## CoGa3 on SiGe(110)
ML-r2SCAN with HSE06 band edges results
remark: this method failed a lab check
electron barrier: 0.72 eV

## Ti2In5 deposited on Si(111), with Mg segregated at the interface
ML-r2SCAN with HSE06 band edges results
remark: this method failed a lab check
electron barrier: 0.43 eV

## TaIr3 deposited on Ga2AsSb(001)
ML-r2SCAN with HSE06 band edges results
remark: this method failed a lab check
electron barrier: 0.19 eV

## Pt3Sn deposited on H-terminated diamond(110)
ML-r2SCAN with HSE06 band edges results
remark: this method failed a lab check
electron barrier: 4.87 eV

## C49-TiSi2 deposited on ZnO(0001)
ML-r2SCAN with HSE06 band edges results
remark: this method failed a lab check
electron barrier: -0.78 eV

## Mo2N deposited on Si(111), with Pt segregated at the interface
ML-r2SCAN with HSE06 band edges results
remark: this method failed a lab check
electron barrier: 0.62 eV

## LaPb3 deposited on O-terminated diamond(100)
ML-r2SCAN with HSE06 band edges results
remark: this method failed a lab check
electron barrier: 4.10 eV

## Pd3Sn deposited on O-terminated diamond(110)
ML-r2SCAN with HSE06 band edges results
remark: this method failed a lab check
electron barrier: 3.35 eV

## PtSn4 deposited on Ge(100)
ML-r2SCAN with HSE06 band edges results
remark: this method failed a lab check
electron barrier: 0.65 eV

## TaV2 deposited on 3C-SiC(100)
ML-r2SCAN with HSE06 band edges results
remark: this method failed a lab check
electron barrier: 0.31 eV

## Fe3Si deposited on Si(111)
ML-r2SCAN with HSE06 band edges results
remark: this method failed a lab check
electron barrier: 0.45 eV

## Mo deposited on diamond(100)
ML-r2SCAN with HSE06 band edges results
remark: this method failed a lab check
electron barrier: 4.15 eV

## ZrZn deposited on N-terminated diamond(100)
ML-r2SCAN with HSE06 band edges results
remark: this method failed a lab check
electron barrier: 3.55 eV

## Re on H-terminated diamond(111)
ML-r2SCAN with HSE06 band edges results
remark: this method failed a lab check
electron barrier: 4.74 eV

## Nb3Sb deposited on GaN(0001)
ML-r2SCAN with HSE06 band edges results
remark: this method failed a lab check
electron barrier: 0.73 eV

## Tl deposited on BP(001)
ML-r2SCAN with HSE06 band edges results
remark: this method failed a lab check
electron barrier: 1.23 eV

## YNi3 deposited on Si(110)
ML-r2SCAN with HSE06 band edges results
remark: this method failed a lab check
electron barrier: 0.42 eV

## TaNi3 deposited on Si(100), with Sr segregated at the interface
ML-r2SCAN with HSE06 band edges results
remark: this method failed a lab check
electron barrier: 0.36 eV

## Nb3Se4 deposited on InAlAs2(001)
ML-r2SCAN with HSE06 band edges results
remark: this method failed a lab check
electron barrier: 0.66 eV

## ErPt3 deposited on Cd2SeTe(110)
ML-r2SCAN with HSE06 band edges results
remark: this method failed a lab check; 4f levels left out
electron barrier: -0.14 eV

## NbPd3 deposited on AlP(110)
ML-r2SCAN with HSE06 band edges results
remark: this method failed a lab check
electron barrier: 0.77 eV

## Co2Si deposited on Si(100), with P segregated at the interface
ML-r2SCAN with HSE06 band edges results
remark: this method failed a lab check
electron barrier: 0.50 eV

## PdSn3 deposited on ZnO(000-1)
ML-r2SCAN with HSE06 band edges results
remark: this method failed a lab check
electron barrier: 0.27 eV

## ScNi deposited on Si(110), with Au segregated at the interface
ML-r2SCAN with HSE06 band edges results
remark: this method failed a lab check
electron barrier: 0.36 eV

## HfAl3 on Si(111), with segregated Ge
ML-r2SCAN with HSE06 band edges results
remark: this method failed a lab check
electron barrier: 0.43 eV

## PdZn deposited on O-terminated diamond(110)
ML-r2SCAN with HSE06 band edges results
remark: this method failed a lab check
electron barrier: 3.48 eV

## VGe2 deposited on Si(100), with Ti segregated at the interface
ML-r2SCAN with HSE06 band edges results
remark: this method failed a lab check
electron barrier: 0.48 eV

## CrSi deposited on Si(111), with Sc segregated at the interface
ML-r2SCAN with HSE06 band edges results
remark: this method failed a lab check
electron barrier: 0.27 eV

## Ir deposited on AlGaN2(0001)
ML-r2SCAN with HSE06 band edges results
remark: this method failed a lab check
electron barrier: 2.75 eV

## ScSn2 deposited on Si(110), with Zr segregated at the interface
ML-r2SCAN with HSE06 band edges results
remark: this method failed a lab check
electron barrier: 0.43 eV

## VCoSi deposited on GaP(110)
ML-r2SCAN with HSE06 band edges results
remark: this method failed a lab check
electron barrier: 1.18 eV

## CaAu5 deposited on ZnS(001)
ML-r2SCAN with HSE06 band edges results
remark: this method failed a lab check
electron barrier: 1.12 eV